Estimates for ideal, clean interfaces

## Pm-3m ErMg(110) on I-42d AgInSe2(101)
surrogate r²SCAN+rVV10 results
remark: this method failed a lab check: work of separation
work of separation per unit area: 2.15 J m⁻²

## Au(111)/TbMg(100)
surrogate r²SCAN+rVV10 results
work of separation per unit area: 3.22 J m⁻²

## TiO(201)/Pd$_{3}$Sn(110)
surrogate r²SCAN+rVV10 results
work of separation per unit area: 3.01 J m⁻²

## Fm-3m Al(111) on I4/mcm Ta2Si(112)
surrogate r²SCAN+rVV10 results
work of separation per unit area: 3.73 J m⁻²

## fluorite-structured SrF$_{2}$(110) with a Re(0001) overlayer
surrogate r²SCAN+rVV10 results
remark: this method failed a lab check: a work of adhesion's change between two substrates
interface separation energy: 0.43 J m⁻²

## F-43m ZnS(100) on R-3m CdCN2(01-12)
surrogate r²SCAN+rVV10 results
work of separation per unit area: 0.69 J m⁻²

## Ta(111)/trigonal La$_{2}$O$_{3}$(0001)
surrogate r²SCAN+rVV10 results
remark: this method failed a lab check: work of separation
work of separation per unit area: 2.06 J m⁻²

## C2/m NbAs2(10-1) on I4/mmm TiGa3(101)
surrogate r²SCAN+rVV10 results
work of separation per unit area: 2.09 J m⁻²